Rough figures, taken from calculations and perturbed at random.

Within the approximate r2SCAN approximation, the lowest energy found at a separation of 5.67 Å relative to the nearest-neighbor pair (charge state 0) for Mg on Ga's site next to Sn on Ga's site in zinc-blende GaAs (F-43m) takes the value about 0.02 eV.
Approximate r²SCAN+rVV10 with HSE06 band edges predicts the n-type Schottky barrier for the Rh2P(110)/CaZrO3(100) interface (remark: this method failed a lab check: a barrier's change between two metals on one substrate) to be about 2.46 eV.
The approximate HSE06 functional places the pair binding energy for neutral pair from neutral constituents (energy released on pairing) for N on C's site next to interstitial O in 4H-SiC (P63mc) at 0.90 eV.
The approximate HSE06 value of the pair binding energy for (Mg_Al-V_O)[2+] formed from Mg_Al[0] + V_O[2+] (energy released on pairing) for the (Mg_Al + V_O) complex in rhombohedral AlLaO3 (R-3c) is about 0.46 eV.
Entry for Hf migration by the interstitial mechanism in CdTe (F-43m, zinc-blende, charge +4): approximate HSE06 3D migration energy barrier Em = 2.13 eV.
For a system consisting of KMgF3(100) on top of Ba2MgWO6(100), the approximate r²SCAN+rVV10 with HSE06 band edges valence band offset (KMgF3 relative to Ba2MgWO6) is -3.4 eV.
In this work, the (0/−) CTL above the VBM for Lu_Hf in HfO2 (Pca21) at the approximate r2SCAN level is 0.77 eV.
The approximate HSE06 pair binding energy for (Ca_Hf-Lu_Hf)[+] formed from Ca_Hf[0] + Lu_Hf[+] (energy released on pairing) for Ca on Hf's site next to Lu on Hf's site in monoclinic HfO2 (P21/c) (remark: the host may rearrange around Ca_Hf–Lu_Hf(+1); the host may rearrange around Ca_Hf(0)) is 1.15 eV.
According to approximate r2SCAN, the (−/2−) CTL above the VBM for the (In_Hf + Ti_Hf) complex in monoclinic HfO2 equals 3.49 eV.
With the approximate r²SCAN+rVV10 with HSE06 band edges functional, the conduction band offset (Cu3TaS4 relative to K2SO4) for Cu3TaS4(110) on top of K2SO4(001) works out to -2.55 eV.
Our approximate HSE06 estimate of the pair binding energy for EF at midgap (energy released on pairing) for O on S's site next to a vacancy of Mo in 2H-MoS2 (P63/mmc) is about 0.25 eV.
For vacancy-mediated Cu diffusion on the Zn sublattice in zinc-blende SeZn (charge state -3) (remark: The guest and the vacancy have formal charges of one sign, so they may repel, and be kept together only by the definition), we find the approximate r2SCAN 3D migration energy barrier Em to be 1.12 eV.
The approximate r2SCAN value of the GB segregation energy at the energetically preferred site for a solid solution of beryllium in molybdenum at a temperature of 900 K is about -1.72 eV.
As for the (Fe_Ga + Mg_Ga) complex in wurtzite GaN (P63mc), the pair binding energy for neutral pair from neutral constituents (energy released on pairing) with approximate HSE06 comes out at about 0.6 eV.
Within the approximate HSE06 approximation, the pair binding energy for neutral pair from neutral constituents (energy released on pairing) for the (Ba_Hf + Ba_Hf) complex in monoclinic HfO2 (remark: the host may rearrange around Ba_Hf(0)) takes the value about 1.7 eV.
With exchange and correlation described by approximate HSE06, the 3D migration energy barrier Em for vacancy-mediated In diffusion on the Sn sublattice in rutile O2Sn (charge state -5) (remark: r2SCAN's barrier changed by -0.46 eV from the smaller supercell to the larger, so it may not be converged in the cell's size; The guest and the vacancy have formal charges of one sign, so they may repel, and be kept together only by the definition) is about 1.98 eV.
For the (2+/+) CTL above the VBM of the (C_Si + C_Si) complex in 3C-CSi (F-43m), approximate r2SCAN yields about 0.0 eV.
Turning to the (F_O + Sn_In) complex in bixbyite In2O3, the approximate r2SCAN lowest energy found at a separation of 4.01 Å relative to the nearest-neighbor pair (charge state +2) amounts to -0.03 eV.
